| Formula | Theory | Remark | Formation energy per atom (ΔEf) [eV per atom] |
|---|---|---|---|
| a-Sb38Te62 (at.%) | ML-r2SCAN+D3 | a learned potential made the glass | 0.00 |
| amorphous Sb80Al14Mg6 oxide | ML-DFT-r2SCAN | a learned potential made the glass | -2.00 |
| amorphous As71Al18Gd11 oxynitride with 26% N | ML-DFT-r2SCAN | a learned potential made the glass | -1.82 |
| a-Si0.57Ta0.38Sr0.05O1.23N0.61 | ML-DFT-r2SCAN | a learned potential made the glass | -2.23 |
| amorphous Ga14Ge10Te52S24 | ML-r2SCAN+D3 | a learned potential made the glass | -0.19 |
| amorphous As51La21Ti19Ta9 oxide | ML-DFT-r2SCAN | a learned potential made the glass | -2.60 |
| amorphous Si44Mg36Sr20 oxide | ML-DFT-r2SCAN | a learned potential made the glass | -3.04 |
| a-SiO2–Ta2O5 (88.3 mol% SiO2, 11.7 mol% Ta2O5) | ML-DFT-r2SCAN | a learned potential made the glass | -2.93 |
| a-SiO2–Y2O3–Sc2O3 (70.1 mol% SiO2, 19.5 mol% Y2O3, 10.4 mol% Sc2O3) | ML-DFT-r2SCAN | a learned potential made the glass | -3.31 |
| amorphous As17Ge21Si17Te34Se11 | ML-r2SCAN+D3 | a learned potential made the glass | 0.02 |
| a-Ge46As26Se28 (at.%) | ML-r2SCAN+D3 | a learned potential made the glass | -0.01 |
| a-Si0.5Al0.4Y0.1O0.89N0.57 | ML-DFT-r2SCAN | a learned potential made the glass | -2.30 |
| a-Ga23Si5Te50S22 (at.%) | ML-r2SCAN+D3 | a learned potential made the glass | -0.29 |
| a-Ge38Sb11Se51 (at.%) | ML-r2SCAN+D3 | a learned potential made the glass | -0.12 |
| amorphous Ge22Sb11Se67 | ML-r2SCAN+D3 | a learned potential made the glass | -0.17 |
| a-GeO2–La2O3 (98 mol% GeO2, 2 mol% La2O3) | ML-DFT-r2SCAN | a learned potential made the glass | -2.15 |
| a-SiO2–Y2O3 (72.6 mol% SiO2, 27.4 mol% Y2O3) | ML-DFT-r2SCAN | a learned potential made the glass | -3.30 |
| amorphous Ge23Te8Se69 | ML-r2SCAN+D3 | a learned potential made the glass | -0.11 |
| amorphous Ge47Se53 | ML-r2SCAN+D3 | a learned potential made the glass | -0.15 |
| a-Ge26Se74 (at.%) | ML-r2SCAN+D3 | a learned potential made the glass | -0.13 |
| amorphous Si51La49 oxynitride with 29% N | ML-DFT-r2SCAN | a learned potential made the glass | -2.77 |
| amorphous Ge37Si7Se56 | ML-r2SCAN+D3 | a learned potential made the glass | -0.20 |
| amorphous Nd12Ge5Te83 | ML-r2SCAN+D3 | a learned potential made the glass | -0.14 |
| a-Al0.42Y0.39Ta0.19O1.27N0.28 | ML-DFT-r2SCAN | a learned potential made the glass | -2.96 |